Estimates, from a fitted model

Columns: ML-estimated band gap [electron volts]; ML-estimated bulk modulus [GPa]; ML-estimated static relative permittivity
BiCsTe$_{2}$ = 0.54, 26.2, 32.6
KEuC$_{2}$O$_{6}$ = 3.13, 54, 7.8
Sb$_{0.94}$CoAs$_{0.06}$S = 0.48, 118, 28.4
O$_{4}$Tm$_{2}$Zn = 4.68, 141, 12.4
Sr$_{3}$N$_{2}$ = 0.99, 61, 16.7
Mn$_{2}$Li$_{5}$H$_{2}$ClO$_{11}$ = 2.71, 57, 8.1
monoclinic InS$_{0.15}$O$_{5.85}$SbSr$_{2}$ (No. 14) = 3.88, 146, 16.4
SbPbS$_{0.4}$IO$_{1.6}$ = 2.15, 36.4, 38.7
EuFeCuO3 = 1.65, 126, 16.8
SrYb2Bi2 = 0.35, 39.2, 17.8
cubic Sm$_{2}$Fe$_{0.9}$Ni$_{0.1}$S$_{4}$ (No. 227) = 1.06, 78, 19.7
Sr0.8Fe0.2BNO = 2.59, 87, 9.1
P$_{2}$S$_{5}$ = 3.08, 10.4, 6.1
Tm3NbO7 = 3.89, 143, 22.7
Hf$_{7}$Cs$_{3}$Br$_{3}$CCl$_{17}$ = 1.40, 21.7, 7.5
BeP2 = 1.70, 85, 9.2
Er$_{4}$TiS$_{4}$O$_{4}$ = 0.97, 102, 24.9
LaHg$_{3}$P$_{3}$ = 0.51, 54, 23.6
Mg$_{0.34}$Ni$_{0.66}$O = 3.85, 176, 10.5
Li$_{2}$SrGeS$_{3.4}$Se$_{0.6}$ = 3.41, 42.6, 10.5
orthorhombic LaTm$_{0.03}$Tb$_{0.97}$O$_{3}$ (No. 62) = 5.30, 143, 27.3
SbIO = 2.27, 25.8, 29.6
Sr2MgIrO6 = 1.02, 138, 17.3
EuAgS$_{4}$Si = 1.91, 49.0, 11.8
Cu$_{2}$BeGeS$_{4}$ = 2.47, 95, 8.9
Cu$_{1.96}$S$_{0.3}$Te$_{0.7}$ = 1.11, 75, 14.8
GaN$_{0.92}$As$_{0.08}$ = 2.57, 181, 10.5
CuGa$_{0.2}$Cr$_{0.8}$O$_{2}$ = 2.99, 161, 9.8
K$_{2}$Ga$_{3}$Cu$_{0.9}$Ag$_{0.1}$Se$_{6}$ = 1.73, 31.2, 9.6
Ca$_{0.61}$Ba$_{0.39}$Se = 3.64, 46.3, 10.9
ZnSmCsS$_{3}$ = 3.23, 30.8, 11.0
monoclinic Te$_{2}$P$_{2}$S$_{9}$ (No. 9) = 2.11, 15.0, 12.6